Estimated by a model fitted to DFT

Task: estimate the ML-HSE06 result for Be on Hf's site next to Sr on Hf's site in HfO2 (Pca21) (remark: shallow levels aren't counted).
Answer: transition level above valence band (-2/-4) 2.23 eV

Q: What does ML-predicted HSE06 give for C at a site normally held by Si and an interstitial Co atom on neighbouring sites in 3C-SiC (F-43m)?
A: The binding energy (positive if they attract) (between neutral defects) is 0.76 eV.